Surrogate-model predictions

Compound & Symmetry & Case & Functional & Result \\
\hline
zinc telluride & - & interstitial Na atom paired with an interstitial vanadium atom & estimated HSE06 & complex binding energy for E$_F$ at the VBM (energy cost of separating the pair) -0.49 eV \\
zinc-blende GaAs & F-43m & Si on As's site next to Y on Ga's site & ML-HSE06 & charge-neutral pair binding energy 0.13 eV \\
2H-MoS2 & P63/mmc & complex of Si in place of one S atom and Ti at a Mo site & ML-HSE06 & binding energy of the 0 complex 0.62 eV \\
zircon-type ZrSiO4 & - & complex of Na substituting for Si and the Nb_Zr substitutional defect at nearest-neighbour separation & ML-predicted HSE06 & neutral-state association energy 3.38 eV \\
wurtzite ZnO & - & substitutional Cl on the O site and Si at a site normally held by O side by side & ML-estimated HSE06 & binding energy in the neutral charge state 0.17 eV \\
rhombohedral LaAlO3 & R-3c & complex formed by substitutional Si on the La site and the vanadium interstitial & surrogate HSE06 & E_b (neutral defects, energy cost of separating the pair) 2.45 eV \\
4H-SiC & P63mc & Sb_Si substitution beside an Al_Si substitution & ML-HSE06 & binding energy (positive if they attract) (between neutral defects) 3.39 eV \\
rutile (TiO2) & - & 1NN complex of the Cu_i defect with Ga on the Ti sublattice & ML-HSE06 & binding energy (positive if they attract) (between neutral defects) 3.14 eV \\
β-Si3N4 & - & substitutional Hf on the Si sublattice beside Fe replacing a Si atom & ML-predicted HSE06 & binding energy (positive if they attract) (Fe_Si(-2) + Hf_Si(-1) → Fe_Si–Hf_Si(-3)) -0.4 eV \\
Si-I & - & single Ag atom replacing Si directly beside Mn at an interstitial site & ML-predicted HSE06 & binding energy (positive if they attract) (Ag_Si(-1) + Mn_i(0) → Ag_Si–Mn_i(-1)) 1.85 eV \\
zinc-blende ZnSe & - & Se vacancy and the O_Se substitutional defect side by side & surrogate HSE06 & complex binding energy for total charge +2 0.22 eV \\
cubic Sc2O3 & - & titanium substituting for scandium beside carbon in place of one oxygen atom & ML-HSE06 & neutral-state association energy 1.94 eV \\
cubic diamond (C) & - & Ga_C substitutional defect in the first coordination shell of the Fe_i defect & estimated HSE06 & pair binding energy (Ga_C(-1) + Fe_i(+1) → Ga_C–Fe_i(0)) 1.66 eV \\
alpha-quartz SiO2 & P3221 & Si interstitial and the Lu-on-Si substitution side by side & estimated HSE06 & fixed-charge binding energy for Lu_Si(0) + Si_i(+2) → Lu_Si–Si_i(+2) 1.93 eV \\
sapphire (Al2O3) & - & complex of B in place of one Al atom and Cd replacing an Al atom & surrogate HSE06 & energy gain upon B_Al(0) + Cd_Al(-1) → B_Al–Cd_Al(-1) 0.36 eV \\
polar orthorhombic HfO2 & - & W_Hf-Zr_Hf complex & ML-estimated HSE06 & binding energy (positive if they attract) (Fermi level at the host's own trapped hole's level) 0.02 eV \\